Approximate values: calculated results with some random noise added.

What does approximate HSE06 hybrid DFT give for the transition level ε(2−/3−) measured down from the CBM of chlorine at the selenium position complexed with a tungsten vacancy (ClSe–VW) in 2H-tungsten(IV) selenide (P63/mmc) (remark: Cl_Se–v_W(-3) may not be converged; at or just beyond a band edge in HSE06)? -0.24 eV.
The entry for Cl on O's site in cubic Y2O3 (Ia-3) records the approximate HSE06 hybrid DFT transition level ε(+/0) measured down from the CBM as 1.08 eV.
Entry for Cl on O's site next to Zn on Ga's site in beta-Ga2O3 (C2/m): approximate HSE06 hybrid DFT transition level ε(+/0) measured down from the CBM = 3.2 eV.
The predicted transition level ε(+/0) measured down from the CBM for niobium at the zirconium position (NbZr) in baddeleyite (zirconium oxide), using approximate HSE06 hybrid DFT, is 2.1 eV.
The predicted transition level ε(0/−) measured down from the CBM for boron at the aluminum position complexed with silicon at the aluminum position (BAl–SiAl) in wurtzite aluminium nitride (P63mc), using approximate HSE06 hybrid DFT, is about 0.1 eV.
The value we adopt for the approximate HSE06 hybrid DFT transition level ε(0/2−) measured down from the CBM of nitrogen at the oxygen position complexed with a hydrogen interstitial defect (N_O–H_i) in ferroelectric orthorhombic hafnium dioxide is about 1.53 eV.
Next is aluminum at the titanium position complexed with an oxygen vacancy (AlTi–VO) in rutile (titania) (remark: sensitive to the host's soft mode), where approximate HSE06 hybrid DFT puts the transition level ε(2+/+) measured down from the CBM at 3.11 eV.
According to approximate HSE06 hybrid DFT, the transition level ε(3+/+) measured down from the CBM for nitrogen at the oxygen position complexed with sulfur at the oxygen position (NO–SO) in beta-gallia equals 3.10 eV.
Method: approximate HSE06 hybrid DFT; property: transition level ε(0/−) measured down from the CBM; structure: yttrium at the aluminum position (YAl) in corundum (aluminium oxide) (remark: at or just beyond a band edge in HSE06); value: about -0.41 eV.
System: aluminum at the magnesium position complexed with boron at the magnesium position (AlMg–BMg) in rock-salt magnesia (remark: Al_Mg–B_Mg can rearrange into a lower defect); functional: approximate HSE06 hybrid DFT; transition level ε(2+/+) measured down from the CBM: 1.50 eV.
What does approximate HSE06 hybrid DFT give for the transition level ε(0/−) measured down from the CBM of zinc at the aluminum position complexed with an aluminum vacancy (ZnAl–VAl) in w-aluminium nitride (remark: Zn_Al–v_Al can rearrange into a lower defect)? 3.77 eV.
Checked the approximate HSE06 hybrid DFT transition level ε(+/0) measured down from the CBM for nitrogen at the oxygen position complexed with a fluorine interstitial defect (N_O–F_i) in indium gallium zinc oxide (P2/m, an ordered alloy) (remark: N_O–F_i(+1) can rearrange into a lower defect; the host may rearrange around N_O–F_i(+1); N_O–F_i(0) can rearrange into a lower defect; the host may rearrange around N_O–F_i(0); N_O–F_i can rearrange into a lower defect) and got about 0.73 eV.
Our approximate HSE06 hybrid DFT estimate of the transition level ε(2−/3−) measured down from the CBM for barium at the hafnium position complexed with titanium at the hafnium position (BaHf–TiHf) in monoclinic hafnium dioxide is about 1.18 eV.
We consider aluminum at the boron position complexed with beryllium at the boron position (AlB–BeB) in hexagonal boron nitride, for which the approximate HSE06 hybrid DFT transition level ε(+/0) measured down from the CBM is 6.1 eV.
